A fitted model's guesses for possibly hypothetical materials:

Q: What does ML-r2SCAN+rVV10 give for GaN(112̄0) [P6₃mc] with a ZrTe₂(0001) [P3̄m1] overlayer (remark: this method failed a lab check)?
A: The separation work is 0.38 J/m2.

Task: estimate the ML-DFT-HSE06 result for Mn₉V₃Ga₄Se₂S₂₄ (R3̄m).
Answer: predicted bandgap energy 0.00 eV

Q: What does ML-r2SCAN+rVV10 with HSE06 band edges give for a Hf₂Ge(211) [I4/mcm]/AlInAs₂(112) [P4̄m2] [zincblende (110)] Schottky contact (remark: this method failed a lab check)?
A: The Schottky barrier height for electrons is 0.46 eV.

Q: What does ML-DFT-r2SCAN give for HfSnGeO6 (P2)?
A: The m_h* is 3.4 mₑ.